crystal, functional, remark, effective work function [eV]
"crystalline Y3VSc4–a-ZrO2 interface, with 2 O/nm² at the interface", ML-DFT-r2SCAN, a learned potential made the glass; this method failed a lab check, 3.5
"largely disordered Al3Ru–a-Al2O3 interface, with 7 O/nm² at the interface", ML-DFT-r2SCAN, a learned potential made the glass; this method failed a lab check, 3.6
crystalline Cr3HfN4–a-HfO2 interface, ML-DFT-r2SCAN, a learned potential made the glass; this method failed a lab check, 3.9
AgTi–a-HfO2 interface, ML-DFT-r2SCAN, a learned potential made the glass; this method failed a lab check, 3.6
Re3Zr on amorphous ZrO2 with 2 O/nm² between them, ML-DFT-r2SCAN, a learned potential made the glass; this method failed a lab check, 3.9
PdTl–a-HfO2 interface, ML-DFT-r2SCAN, a learned potential made the glass; this method failed a lab check, 4.1
Tc–a-Al2O3 interface, ML-DFT-r2SCAN, a learned potential made the glass; this method failed a lab check, 4.2
Au3Cd–a-HfO2 interface, ML-DFT-r2SCAN, a learned potential made the glass; this method failed a lab check, 4.4